Surrogate-model predictions

film of CoAl(110) on MoN(11-20)
functional: estimated r²SCAN+rVV10
ideal work of separation: 3.3 J m⁻²

Y(0001)/Ta-ended tungsten carbide-structured TaN(10−11)
functional: estimated r²SCAN+rVV10
remark: this method has passed no lab check, and failed one on pairs that react
ideal work of separation: 3.1 J m⁻²

film of tetragonal MoO2(100) on TaN(11-20) (P-62m)
functional: estimated r²SCAN+rVV10
ideal work of separation: 0.6 J m⁻²

film of Sc3InN(100) on Sr2ZnN2(001)
functional: estimated r²SCAN+rVV10
remark: this method failed a lab check: work of separation
ideal work of separation: 1.4 J m⁻²

film of hexagonal YSi2(11-20) on ZnSnAs2(110)
functional: estimated r²SCAN+rVV10
remark: this method failed a lab check: work of separation
ideal work of separation: 0.9 J m⁻²

Pm-3m TiIr3(100) on Fm-3m ErAs(100)
functional: estimated r²SCAN+rVV10
ideal work of separation: 3.1 J m⁻²

film of hexagonal Co(0001) on InTe(110)
functional: estimated r²SCAN+rVV10
ideal work of separation: 1.9 J m⁻²

film of Ag2O3(010) on ZnO(11-20)
functional: estimated r²SCAN+rVV10
ideal work of separation: 1.6 J m⁻²

film of Mn2Au(110) on Si2N2O(010)
functional: estimated r²SCAN+rVV10
remark: this method failed a lab check: work of separation
ideal work of separation: 2.3 J m⁻²

Cu3Au(111)/ZnTiO3(10−14)
functional: estimated r²SCAN+rVV10
remark: this method failed a lab check: a work of adhesion's change between two substrates
ideal work of separation: 0.9 J m⁻²

I4/mmm SnF4(001) on Pnma Sb2Se3(100)
functional: estimated r²SCAN+rVV10
ideal work of separation: 0.2 J m⁻²

film of TaP(101) on BaF2(110)
functional: estimated r²SCAN+rVV10
remark: this method failed a lab check: work of separation
ideal work of separation: 0.6 J m⁻²

film of HfIr3(111) on CrB4(001)
functional: estimated r²SCAN+rVV10
ideal work of separation: 5.4 J m⁻²

film of cubic La(111) on CaAg(001)
functional: estimated r²SCAN+rVV10
ideal work of separation: 1.5 J m⁻²

film of Pt(111) on V3Sb(110)
functional: estimated r²SCAN+rVV10
ideal work of separation: 6.4 J m⁻²

film of Ti3B4(001) on Ge(110)
functional: estimated r²SCAN+rVV10
remark: this method failed a lab check: work of separation
ideal work of separation: 2.9 J m⁻²

film of Hf3AlN(010) on TaB(001)
functional: estimated r²SCAN+rVV10
ideal work of separation: 5.6 J m⁻²

film of Ca2Al2O5(010) on AlF3(01-12)
functional: estimated r²SCAN+rVV10
ideal work of separation: 1.8 J m⁻²

film of Mo3Ga(110) on ZnWO4(010)
functional: estimated r²SCAN+rVV10
remark: this method failed a lab check: work of separation
ideal work of separation: 1.7 J m⁻²

film of TiAl3(112) on ScPt3(110)
functional: estimated r²SCAN+rVV10
ideal work of separation: 4.6 J m⁻²

film of CuInO2(01-12) on ScVO4(100)
functional: estimated r²SCAN+rVV10
ideal work of separation: 1 J m⁻²

film of HgIn(11-20) on Mg(10-10)
functional: estimated r²SCAN+rVV10
ideal work of separation: 1.3 J m⁻²

I4/mcm Pt3Ge(112) on P4/nmm CaHBr(001)
functional: estimated r²SCAN+rVV10
remark: this method failed a lab check: work of separation
ideal work of separation: 0.4 J m⁻²

Ga(010)/OsB2(210)
functional: estimated r²SCAN+rVV10
remark: this method has passed no lab check, and failed one on pairs that react
ideal work of separation: 2.4 J m⁻²